Machine-learning estimates, not calculations

At the surrogate r²SCAN+rVV10 level, ThN(100) [Fm-3m] on a La2O3(01-11) [P-3m1] substrate (remark: this method failed a lab check: work of separation) shows a separation work of 1.56 J m⁻².

At the surrogate r²SCAN+rVV10 level, Pd3Sn(110) [Pm-3m] on an OsSi(110) [P2_13] substrate (remark: this method failed a lab check: work of separation) shows a separation work of 3.61 J m⁻².

According to surrogate r²SCAN+rVV10, NbAu2(10-10) [P6/mmm] on a LaGa2(0001) [P6/mmm] substrate has a separation work of 3.49 J m⁻².

According to surrogate r²SCAN+rVV10, SmRh(110) [Pm-3m] on an YNi2(110) [Fd-3m] substrate has a separation work of 3.15 J m⁻².